Surrogate-model predictions

[ML-estimated r²SCAN+rVV10] AgMg(110) on TiSi-terminated Mn5Si3-structured Ti₅Si₃(0001) (remark: this method has passed no lab check, and failed one on pairs that react): W_sep = 2.15 J/m^2
[ML-estimated r²SCAN+rVV10] monoclinic Ga₄GeO₈(001) on orthorhombic Ca₂Ge(001): W_sep = 1.76 J/m^2